Estimates, from a fitted model

For each compound: ML-estimated band gap [eV]; ML-estimated melting point [kelvin]; ML-estimated shear modulus [GPa]
Cu2GeSe2.44S0.56: 1.1, 981, 26
Cs0.1K0.9FeW2O8: 2.5, 1326, 23
Cu0.645Ga0.615Ge0.38S1.88Se0.12: 2.2, 1230, 31
Cu0.635Ga0.62Ge0.3375Si0.0375S2: 2.4, 1232, 31
BaIn2NiO5: 1.9, 1922, 56
Cs2AgBiBr2.97I3.03: 2.1, 803, 8
Ba0.75Sr0.25CoSO: 1.3, 1653, 34
Sn0.98Cr0.02F2: 3.7, 535, 6.7